Neural-network predictions for materials that may not exist (not calculations):

Hf6Mn2TlInNi2 in P2/m | ML-r2SCAN | density 12 g/cm^3
Pd8Ge2Te in F222 | ML-r2SCAN | density 11 g/cm^3
Si4Hg12P8S7O in C2/m | ML-r²SCAN+rVV10 | density 6.9 g/cm^3
RaOs2F12 in P-1 | ML-r²SCAN+rVV10 | density 6.4 g/cm^3
Sc2TiMn2VAs6 in Cmmm | ML-r2SCAN | density 5.7 g/cm^3
MgPtTe in F-43m | ML-r2SCAN | density 9.1 g/cm^3
CoBe2B in P-43m | ML-r2SCAN | density 4.7 g/cm^3
Sr2TaN3 in C2/m | ML-r2SCAN | density 6.8 g/cm^3
GaRuS3 in Pnma | ML-r2SCAN | density 4.4 g/cm^3
PdCu2Pt9 in P4/mmm | ML-r2SCAN | density 19 g/cm^3
Nb2Ag3Te7 in Imma | ML-r²SCAN+rVV10 | density 6.9 g/cm^3
Nb8TiRu23 in P4/mmm | ML-r2SCAN | density 11 g/cm^3
TmBS in R-3m | ML-r²SCAN+rVV10 | density 7.1 g/cm^3
Ti6AuY in Pm-3 | ML-r2SCAN | density 6.5 g/cm^3
Ca2SI2 in R-3m | ML-HSE06+D3 | density 3.9 g/cm^3
KTiO2 in P1 | ML-r2SCAN | density 3.0 g/cm^3
Ta11WV24 in C2 | ML-r2SCAN | density 11 g/cm^3
Dy6PdO in I4/mmm | ML-r2SCAN | density 9 g/cm^3
Sr5Ge2Bi2 in P321 | ML-r²SCAN+rVV10 | density 5.4 g/cm^3
SrC2 in I4/mmm | ML-r2SCAN | density 3.3 g/cm^3
Ca2CuGe6 in Amm2 | ML-r2SCAN | density 5.2 g/cm^3
LaBe2SbPt6S11 in Pna21 | ML-r2SCAN | density 7.5 g/cm^3
Rb2SrTe in I4/mmm | ML-r²SCAN+rVV10 | density 2.7 g/cm^3
Be9Co2Ni4Pd9 in Imm2 | ML-r2SCAN | density 8.7 g/cm^3
BaSr3Ca3BeO12 in P21 | ML-r2SCAN | density 4.4 g/cm^3
RbTlPbSnBr2Cl4 in P-1 | ML-r²SCAN+rVV10 | density 4.7 g/cm^3
CsRbZr5Sb5S16 in C2/m | ML-r²SCAN+rVV10 | density 4.0 g/cm^3
Ni3Bi2Te2S in C2/c | ML-r²SCAN+rVV10 | density 8.6 g/cm^3
CdPtO2 in Pmmm | ML-HSE06 | density 10 g/cm^3
Ba3Mg2Sb3 in P63/mcm | ML-r²SCAN+rVV10 | density 4.9 g/cm^3
SrHg6As4 in P-6m2 | ML-r2SCAN | density 9 g/cm^3
Nb3Ni2Ge in Fd-3m | ML-r2SCAN | density 8.7 g/cm^3